Surrogate-model predictions

Calculations on a film of P-4m2 AlInAs$_{2}$(100) [zincblende (110)] on F-43m ZnSe(100) with ML-estimated r2SCAN+rVV10 yield a work of separation of 0.7 J/m².

Calculations on a film of P-3m1 Co$_{2}$AlSi$_{2}$(01-11) on Aem2 Bi$_{2}$TeO$_{5}$(100) with ML-estimated r2SCAN+rVV10 (remark: this method failed a lab check: work of separation) yield a work of separation of 0.87 J/m².